compound & symmetry & functional & plasma frequency ωp [eV] \\
\hline
Mg7ZrGa5Rh5 & P-42m, tetragonal & ML-r2SCAN & 3.55 \\
TaScB & I4/mmm, tetragonal & ML-r2SCAN & 3.74 \\
Ga4Pt10Au5F8 & Cm, monoclinic & ML-r2SCAN & 3.12 \\
VCr2Ga & P42/mmc & ML-r2SCAN & 2.51 \\